# Surrogate-model predictions for materials that may not exist (not first-principles results)

Calculations on KO(111) deposited on YNi2(100) with ML-r2SCAN+rVV10 (remark: this method failed a lab check) yield a W_sep of 1.9 J/m^2.
Calculations on GeAsSe(001) deposited on MnF2(100) with ML-r2SCAN+rVV10 (remark: this method failed a lab check) yield a W_sep of 0.2 J/m^2.